Approximate values from a learned model for materials that may not exist (not calculations):

We ran ML-r²SCAN with HSE06's shift on amorphous Sb25Ge25Te50 (remark: a learned potential made the glass; this method failed a lab check) and found that its estimated Tauc optical gap is 0.46 eV.
We ran ML-r²SCAN+rVV10 on monolayer HfS2 on TaC(100) and found that its unrelaxed work of separation W_sep is 1.04 J m⁻².
We ran ML-r²SCAN+rVV10 on Ca3CdIn4Se10 (Ama2) and found that its CBM effective mass is 0.241 m_e.
When the (10-12) surface of U3ScSb5 (P63/mcm) is calculated with ML-r²SCAN+rVV10, the WF is 3.96 eV.
We ran ML-r²SCAN+rVV10 on Zr3Sc5Pd2Se10 (I-4) and found that its formation energy per atom is -1.59 eV/atom.
When a trigonal Ti3O(10-10)/orthorhombic PrScO3(100) stack is calculated with ML-r²SCAN+rVV10 with HSE06 band edges (remark: this method failed a lab check; 4f levels left out), the n-type barrier height is 1.49 eV.
When Li8NbO24V7 (Pbcm) is calculated with ML-r²SCAN+rVV10, the bulk modulus B is 62 GPa.
When a (101) slab of Al3Be3Sb3SeTe2 (Pnnm) is calculated with ML-r²SCAN+rVV10, the valence band maximum below the vacuum level is 5.12 eV.
We ran ML-r2SCAN meta-GGA on KLiO (Cmce) (remark: without LO-TO splitting) and found that its highest Γ-point phonon frequency is 650 cm^-1.
When a (130) slab of AuBa2InTe5 (Cmc2_1) is calculated with ML-RPBE, the WF is 4.54 eV.
We ran ML-r2SCAN meta-GGA on amorphous Si-La-Sc-O (cation ratio Si:La:Sc = 42:38:20) (remark: a learned potential made the glass) and found that its formation energy per atom (ΔEf) is -3.43 eV/atom.
We ran ML-r2SCAN meta-GGA on the (001) surface of RbAgS4 (P212121) and found that its valence band maximum below the vacuum level is 4.27 eV.
We ran ML-r²SCAN+rVV10 on Y3ScC3 (Pmma) and found that its formation energy per atom is -0.44 eV/atom.
We ran ML-HSE06 hybrid DFT on B4DyGd3O12 (Cc) and found that its high-frequency relative permittivity is 3.23.
When IrLa2Ni (Cmcm) is calculated with ML-r2SCAN meta-GGA, the electrical resistivity at 300 K is 34.6 uOhm cm.
When Ca2RbGaO6 (P21/c) is calculated with ML-HSE06 hybrid DFT, the estimated VBM–CBM gap is 4.70 eV.
When AuO6RhTe (P-31c) is calculated with ML-r2SCAN meta-GGA, the estimated VBM–CBM gap is 0.00 eV.
When amorphous SiO2/HfO2 with an oxide layer of 75% Nb and 25% Cs is calculated with ML-r2SCAN meta-GGA (remark: a learned potential made the glass; this method failed a lab check; the HfO2 is largely crystalline), the Vth change is -0.782 V.
We ran ML-r2SCAN meta-GGA on O3Tm2 (P1) and found that its electronic dielectric permittivity εel (r2SCAN meta-GGA) is 3.89.
When the (10-11) surface of Ba3GaN3 (P63/m) is calculated with ML-r²SCAN+rVV10, the surface energy σ is 0.67 J m⁻².
When Co2In4Zr5 (Pbam) is calculated with ML-r2SCAN meta-GGA, the formation energy per atom is -0.40 eV/atom.
We ran ML-r²SCAN+rVV10 on a (211) slab of HIr4N2 (P-42m) and found that its surface energy σ is 2.00 J m⁻².
We ran ML-r2SCAN meta-GGA on Ca and Ag on each other's sites in CaAg3In3 (Pmmn) (charge: 0) and found that its formation energy of a close antisite pair is 1.23 eV.
We ran ML-r²SCAN+rVV10 on a TaN(11-20) (P-6m2)/orthorhombic PtGeSe(010) junction (remark: this method failed a lab check) and found that its work of separation is 2.29 J m⁻².
We ran ML-r2SCAN meta-GGA on BC3Sb6Ti13 (P6_3/mcm) and found that its shear modulus is 87 GPa.
We ran ML-r²SCAN+U and HSE06 on Cr2GaNaO8 (C2/m) and found that its high-frequency relative permittivity is 3.47.
We ran ML-r²SCAN+rVV10 on C20H14F2O3 (P-1) and found that its hole effective mass is 10.8 m_e.
When gallium incorporated on the germanium sublattice in Ag4Cd5Cu6Ge5S20 (Pmn2_1) is calculated with ML-HSE06 hybrid DFT (remark: further charges may be stable), the (1+/0) level relative to the valence band maximum is 0.01 eV.
When Pt(001) on ZnO(10−10) (wurtzite structure) is calculated with ML-r²SCAN+rVV10 with HSE06 band edges, the n-type barrier height is 0.66 eV.
We ran ML-r2SCAN meta-GGA on CSiV3 (Pnma) and found that its electrical resistivity at 300 K is 59 uOhm cm.
When a (100) slab of BaCoGeSc2 (P4/nmm) is calculated with ML-r2SCAN meta-GGA, the WF is 2.81 eV.
When B7FMg3O13 boracite is calculated with ML-r2SCAN meta-GGA, the CBM effective mass is 0.63 m_e.